Learned estimates of DFT results for known or invented materials (not simulated directly):

When C₁₂H₈Ag₂CoN₈ [C2/c, monoclinic] is calculated with ML-r2SCAN+rVV10, the rate of change of the band gap with pressure is -22 meV/GPa.
We ran ML-r²SCAN on TiMgY₂Se₂O₄ [C2/m, monoclinic] and found that its rate of change of the band gap with pressure is 9 meV/GPa.
We ran ML-r²SCAN on silver tin fluoride (Ag₃SnF₇) [Cm, monoclinic] and found that its rate of change of the band gap with pressure is -36 meV/GPa.
We ran ML-r²SCAN on barium yttrium aluminum sulfide (BaYAlS₄) [P-1, triclinic] and found that its rate of change of the band gap with pressure is -53 meV/GPa.